| crystal | space group | method | electrical resistivity at 300 K [μΩ cm] |
|---|---|---|---|
| monoclinic CoFeMgSiGe | Cm, No. 8 | ML-PBEsol | 48 |
| Sc10Te9 | I4/m | ML-PBEsol | 93 |
| tetragonal Au2ScY | P4/mmm, No. 123 | ML-r2SCAN | 26.1 |
| K2As | P-3m1 | ML-r2SCAN | 68 |
| hexagonal Ni4ScB | P6/mmm, No. 191 | ML-r2SCAN | 18.5 |
| orthorhombic Zr3CSb | Cmcm, No. 63 | ML-r2SCAN | 38.9 |
| V12Cr8FeAg3 | C2 | ML-r2SCAN | 52 |
| orthorhombic Zr4AsTe3 | Cmmm, No. 65 | ML-r2SCAN | 67 |